Surrogate-model predictions

Calculations on the As-Sn pair (AsO–SnHf) in monoclinic hafnium dioxide (P21/c) with ML-predicted DFT-HSE06 yield a pair binding energy for As_O[7+] + Sn_Hf[0] -> (As_O-Sn_Hf)[7+] (positive = bound) of 0.11 eV.